A fitted model's guesses for possibly hypothetical materials (not calculations).

## tetragonal Mo8Si15P in P4mm
ML-r2SCAN meta-GGA results
volume: 13.3 Å³ per atom

## orthorhombic Dy3Pt2Al9 intermetallic in Immm
ML-r2SCAN meta-GGA results
bulk over shear modulus: 1.48

## YScFe2 in P4/mmm
ML-r2SCAN meta-GGA results
reflectance (dip in reflectance): 41.6 %

## Y4Zn3Cu8Pd2Cl3 in P63/mmc
ML-r2SCAN meta-GGA results
mean interband ε2 from 800 to 2500 nm: 34.7

## tetragonal Gd2Y2Ge6Pd5Au4 in P-4m2
ML-r2SCAN meta-GGA results
elastic constant (C44): 37.0 GPa

## triclinic Sr4LaHf8CrN16 in P-1
ML-r2SCAN meta-GGA results
mean field temperature: 60 K

## I4/mcm Co2B(101) on top of P42/nmc HfO2(001)
ML-r²SCAN+rVV10 with HSE06 band edges results
remark: this method failed a lab check
hole barrier: 4.38 eV

## In0.125Ga0.875As0.625Sb0.375–GaSb0.625As0.375 heterointerface grown on In0.325Ga0.675As(110)
ML-HSE06 + SOC results
estimated first layer's gap: 0.67 eV

## tetragonal Ba2Zn3Ca4Ga intermetallic in P-4m2
ML-r2SCAN meta-GGA results
reflectance (550 nm): 59.6 %

## a-Si–Al–O–N (33.2 at.% Si, 4.5 at.% Al, 40.5 at.% O and 21.8 at.% N)
ML-r²SCAN with HSE06's shift results
remark: a learned potential made the glass; this method failed a lab check
refractive index at 633 nm: 1.692

## trigonal SrCaSi4Ru4 in P3m1
ML-r²SCAN+rVV10 results
density: 5.95 g/cm³

## tetragonal BTeF in I-4m2
ML-HSE06 hybrid DFT results
estimated least direct gap with spin-orbit coupling: 2.81 eV

## tetragonal RuCu2Al3 intermetallic in P4/mmm
ML-r2SCAN meta-GGA results
reflectance (450 nm): 48.2 %

## monoclinic calcium nickel nitride (Ca2NiN2) in C2/m
ML-r2SCAN meta-GGA results
elastic constant (C33): 157 GPa

## tetragonal BaCa9Al2Zn3Ga9Ge7 in I4/mmm
ML-r2SCAN meta-GGA results
sunlight absorbed by an opaque piece: 43.3 %

## triclinic C7H8CuIN2O2 in P-1
ML-r²SCAN+rVV10 shifted to the HSE06 gap results
onset of direct absorption at 10 per μm: 3.18 eV

## cubic BaSrRu2 intermetallic in Fm-3m
ML-r2SCAN meta-GGA results
interband ε2 (1.5 eV): 18.5

## tetragonal VNb2Cu intermetallic in P4/mmm
ML-r2SCAN meta-GGA results
unscreened plasma energy of free electrons: 5.08 eV

## triclinic Ra2Sn2TeS2O in P1
ML-r²SCAN+rVV10 and r²SCAN results
electron polaron binding: 35 meV

## cubic sodium gold phosphide (Na3AuP) in Pm-3m
ML-r2SCAN meta-GGA results
net magnetic moment: 0.000 μB per atom

## orthorhombic La15Y2Sc4SiGe2 in Pmmm
ML-r²SCAN+rVV10 results
formation energy with spin-orbit coupling: -0.23 eV/atom

## orthorhombic zirconium tantalum chromium boride (Zr2Ta2CrB6) in Cmmm
ML-r2SCAN meta-GGA results
states at the Fermi level: 0.212 per eV per atom

## MgSnH6S2Cl8 in P-1
ML-HSE06 hybrid DFT results
refractive index: 1.69

## tetragonal Ba2CaSe2F2 in P-4m2
ML-HSE06 hybrid DFT results
birefringence: 0.070

## tetragonal Rh5CuIn4 intermetallic in P4/mmm
ML-r2SCAN meta-GGA results
lowest plasmon: 12.9 eV

## monoclinic Hf2Mg4Sn2S9O3 in Cc, at 300 K
ML-r2SCAN meta-GGA results
lattice thermal conductivity in 100 nm grains: 1.54 W/(m K)

## tetragonal iron tin germanide (Fe4Sn3Ge) in P4/mmm
ML-r2SCAN meta-GGA results
elastic constant (C66): 54.7 GPa

## orthorhombic calcium pyrotantalate (Ca2Ta2O7) in Cmc21
ML-r2SCAN meta-GGA results
electron polaron mass: 2.52 m_e

## monoclinic Na2ReBr2Cl4 in C2/m
ML-r²SCAN+rVV10 shifted to the HSE06 gap results
direct absorption at 589 nm: 0.0 per μm

## ScIr4Li in C2/m
ML-r2SCAN meta-GGA results
reflectance (450 nm): 61.4 %

## tetragonal Sc2IrZn6 intermetallic in P42/mnm
ML-r2SCAN meta-GGA results
wavelength (dip in reflectance): 424 nm

## Bi2NiInO6 in R3, at 300 K
ML-r²SCAN+U results
frequency below which heat is carried (90%): 102 cm-1